ML estimates for known or invented materials (not calculations):

Crystal	Space group	Method	Result
SiS	P4̄2₁m	ML-HSE06, on the structure from r2SCAN+rVV10	high-frequency dielectric constant (HSE06) 6.46
NaCs₂P₃O₉	R3	ML-HSE06	clamped-ion dielectric permittivity ε(∞) 2.22
CaSnO3	Cmcm	ML-r²SCAN	clamped-ion dielectric permittivity ε(∞) 3.84
KH₂PO₄·2H₂O	P2₁2₁2₁	ML-r²SCAN	clamped-ion dielectric permittivity ε(∞) 2.18
NaKGeP₂	Ibam	ML-r²SCAN	clamped-ion dielectric permittivity ε(∞) 5.78
Au₃In₄La₉O₂₄	Cc	ML-HSE06	clamped-ion dielectric permittivity ε(∞) 4.50
Sn₅P₁₂S₅	Pm	ML-r²SCAN	ion-clamped dielectric constant (r²SCAN) 10.8
Ca₂ZnSe₃	Cmc2₁	ML-r²SCAN	ion-clamped dielectric constant (r²SCAN) 4.77
BeAlAsTe	R3m	ML-r²SCAN	ion-clamped dielectric constant (r²SCAN) 7.71
BeZn₃Se₄	P4̄3m	ML-r2SCAN and r2SCAN+rVV10	clamped-ion dielectric permittivity ε(∞) 6.18
NiMn₁₄CuO₁₆	P4/mmm	ML-HSE06	clamped-ion dielectric permittivity ε(∞) 5.02
Ca2La2MgTi3O12	P-1	ML-r²SCAN	ion-clamped dielectric constant (r²SCAN) 5.24
ordered Na₂CuSb₀.₅P₀.₅	Pmn2₁	ML-r²SCAN	ion-clamped dielectric constant (r²SCAN) 8.5
Pb₃CaK₈Cl₁₆	C2/m	ML-r²SCAN	ion-clamped dielectric constant (r²SCAN) 2.73
Os₂SrRb₂O₇	I4/mmm	ML-r²SCAN	ion-clamped dielectric constant (r²SCAN) 6.54
Li3SrCrN3	R-3	ML-HSE06	clamped-ion dielectric permittivity ε(∞) 5.76